This document contains no calculations or measurements, only machine-learned estimates of what each named method would give. Some random noise has been added.

Based on ML-predicted r2SCAN, the interfacial segregation energy (energy at the preferred interface site, taking the semiconductor interior as zero) for an interface between Y2C (relaxed from COD 1531888) and Si(100) containing the Pt_i defect (remark: an idealized interface) is estimated at about -3.4 eV.
ML-predicted r2SCAN puts the dopant segregation energy (positive if the dopant prefers the semiconductor interior to every interface site) for the Ta_i defect at an interface site in the Al/SiGe(110) stack (remark: an idealized interface) at -3.6 eV.
The ML-predicted r2SCAN number for the interfacial segregation energy (energy at the preferred interface site, taking the semiconductor interior as zero) of the F interstitial sitting between the Sr (fcc) film and the Si(110) surface (remark: an idealized interface) is -4.2 eV.
For Ge at a site normally held by Si at the buried interface of Yb3Ge5-covered Si(111) (remark: an idealized interface), the segregation energy (negative when the best interface site is more stable than a site inside the semiconductor) at the ML-predicted r2SCAN level of theory is about -0.40 eV.
For C at an interstitial site at the interface between Be and SiGe(100) (remark: an idealized interface), ML-predicted r2SCAN gives the interfacial dopant segregation energy as -2.5 eV.
As for Sb on a host lattice site at the Ge(110) face beneath a layer of LaGe (remark: an idealized interface), the interfacial segregation energy (energy at the preferred interface site, taking the semiconductor interior as zero) with ML-predicted r2SCAN comes out at about -1.3 eV.
According to ML-predicted r2SCAN, the segregation energy (dopant energy at the best interface site minus that inside the semiconductor) for substitutional P on the Si site at the SiGe(110) face beneath a layer of GdSi (FeB type) (remark: an idealized interface) equals about -0.90 eV.
